crystal, space group, case, method, ionization energy [eV]
Ir2Se3, Pbcn, "(100) surface, from the bulk band edges", ML-HSE06, 5.36
Bi2Te3(0001) slab, P-3c1, from the bulk band edges, ML-r2SCAN, 5.27
BaSiS3(1 0 0) slab, P21/c, from the bulk band edges, ML-r2SCAN, 5.80
ordered Hg0.5Cd0.25Zn0.25S(0 0 1) slab, I-42m, from the bulk band edges, ML-HSE06, 6.05
HfCr3GaSe8(0001) slab, R3m, from the bulk band edges, ML-r2SCAN, 5.41
ordered Al0.45In0.025Ga0.525As(3 1 1) slab, Aem2, from the bulk band edges, ML-r2SCAN, 5.26
NaInSnP2, R3m, "(02-21) surface, from the bulk band edges", ML-HSE06, 4.11
Ba2SiO4(1 0 0) slab, Pnma, from the bulk band edges, ML-r2SCAN, 5.04
ordered AcBi2I0.75Cl0.25O4(2 0 1) slab, C2/m, from the bulk band edges, ML-HSE06, 5.98
CrSbP2O8(1 0 -1) slab, P21/m, from the bulk band edges, ML-HSE06, 8.04
PdP2(0 1 0) slab, P21/c, from the bulk band edges, ML-r2SCAN, 5.47
SrMg2Sb2, P-3m1, "(0001) surface, from the bulk band edges", ML-HSE06, 4.11
ZrLiF6(10-11) slab, R-3, from the bulk band edges, ML-r2SCAN, 10.08
kesterite SnZnAg2S4(1 1 0) slab, -, from the bulk band edges, ML-HSE06, 6.63
Ca3TeSe2(0 0 1) slab, Pmmn, from the bulk band edges, ML-HSE06, 4.85
C14H15NO(1 1 -1) slab, P-1, from the bulk band edges, ML-HSE06, 5.90
Al3Y2LaSr3O12(1 0 1) slab, Pm, from the bulk band edges, ML-HSE06, 6.08
ScBO3(0 1 0) slab, P-1, from the bulk band edges, ML-HSE06, 8.27
LaSb3S6, Pc, "(010) surface, from the bulk band edges", ML-r2SCAN, 5.83
WMgF6(01-12) slab, R-3, from the bulk band edges, ML-HSE06, 7.18
BaTi2(P2O7)2, P-1, "(01-1) surface, from the bulk band edges", ML-HSE06, 6.59
Hf8H14N2O9Mo, C2/c, "(110) surface, from the bulk band edges", ML-HSE06, 5.35
Au2MgO4(0 1 0) slab, C2/c, from the bulk band edges, ML-HSE06, 7.82
GaY3N4(01-15) slab, R-3m, from the bulk band edges, ML-r2SCAN, 3.36